Rough figures, taken from calculations and perturbed at random.

Method: approximate r²SCAN; property: energy to transfer the dopant from the InP interior to the interface; structure: Te substituting for As or P at the In₀.₅Al₀.₅As/InP(001) interface (0.72×10¹⁴ per cm²); value: about 0.00 eV.
The predicted energy to transfer the dopant from the In₀.₅Ga₀.₅P interior to the interface for Te incorporated on the P sublattice at the In₀.₅Al₀.₅P-on-In₀.₅Ga₀.₅P(001) interface (0.78×10¹⁴ per cm²), using approximate r²SCAN, is about 0.08 eV.
For magnesium incorporated on aluminum, gallium or indium sites at the interface between In₀.₅Al₀.₅P and the In₀.₅Ga₀.₅P(001) substrate (1.55×10¹⁴ per cm²), approximate HSE06 gives the energy to transfer the dopant from the In₀.₅Al₀.₅P interior to the interface as -0.06 eV.
At the approximate r²SCAN level, the segregation energy from bulk Si for sulfur occupying Ge or Si lattice sites at the interface of Si₀.₇₅Ge₀.₂₅ on (110)-oriented silicon (0.6×10¹⁴ per cm²) (remark: the alloy is an ordered stand-in) is -0.11 eV.
This section concerns GaAs on Ge(001) with Te incorporated on Ge sites at the interface (1.55×10¹⁴ per cm²), whose segregation energy from bulk Ge in approximate r²SCAN is -0.16 eV.
The segregation energy from bulk Si that approximate r²SCAN assigns to P replacing Ge or Si at the interface between Ge and the Si(110) substrate (0.8×10¹⁴ per cm²) is 0.11 eV.
The energy to transfer the dopant from the In₀.₅Ga₀.₅P interior to the interface for Se incorporated on the P sublattice at the In₀.₅Al₀.₅P-on-In₀.₅Ga₀.₅P(001) interface (1.55×10¹⁴ per cm²), according to approximate r²SCAN, is about 0.0 eV.
System: tin replacing germanium or silicon at the interface of Si₀.₅Ge₀.₅ grown on (001)-oriented germanium (1.55×10¹⁴ per cm²) (remark: the alloy is an ordered stand-in); functional: approximate r²SCAN; segregation energy from bulk Ge: -0.01 eV.
The value we adopt for the approximate HSE06 segregation energy from bulk Ge of GaAs on Ge(110) with Si incorporated on Ge sites at the interface (1.46×10¹⁴ per cm²) is -0.03 eV.
Next is P incorporated on the N sublattice at the Al₀.₂₅Ga₀.₇₅N-on-GaN(0001) interface (2.85×10¹⁴ per cm²), where approximate r²SCAN puts the energy to transfer the dopant from the Al₀.₂₅Ga₀.₇₅N interior to the interface at about -0.5 eV.
Approximate r²SCAN | Sb in place of P at the interface of In0.5Al0.5P on In0.5Ga0.5P(001) (1.55×10¹⁴ per cm²) | energy to transfer the dopant from the In₀.₅Al₀.₅P interior to the interface | about -0.12 eV
Our approximate r²SCAN estimate of the energy to transfer the dopant from the In₀.₅Ga₀.₅As interior to the interface for tin incorporated on aluminum, gallium or indium sites at the interface between In₀.₅Al₀.₅As and the In₀.₅Ga₀.₅As(001) substrate (1.44×10¹⁴ per cm²) is 0.0 eV.
Approximate r²SCAN | Al in place of Ge at the interface of GaAs on Ge(110) (1.46×10¹⁴ per cm²) | segregation energy from bulk Ge | -0.2 eV
Using approximate r²SCAN, we find that the energy to transfer the dopant from the GaAs interior to the interface for Cd substituting for Al or Ga at the AlAs/GaAs(001) interface (0.78×10¹⁴ per cm²) is 0.06 eV.
The segregation energy from bulk Si that approximate HSE06 assigns to sulfur occupying Ge or Si lattice sites at the interface of Si₀.₇₅Ge₀.₂₅ on (110)-oriented silicon (1.19×10¹⁴ per cm²) (remark: the alloy is an ordered stand-in) is -0.10 eV.
